Neural-network predictions for possibly hypothetical materials

[ML-r2SCAN and HSE06] InSbSe (space group Pbam): static k value = 12.1